Estimates from a network trained on simulations for materials that may not exist (not calculations)

When CoPd2 (C2/m) is calculated with ML-r²SCAN, the plasma frequency is 5.61 eV.